fwiw the ML-estimated cell parameter a of hexagonal PrPt₄Zn (P6/mmm) is 5.819 Å
fwiw the ML-estimated cell parameter a of cubic Li₁₃Ga₂₁Pt₆ (Im3̄) is 8.31 Å
fwiw the ML-estimated cell parameter a of cubic Hf₂Al₃Pd (Fd3̄m) is 5.658 Å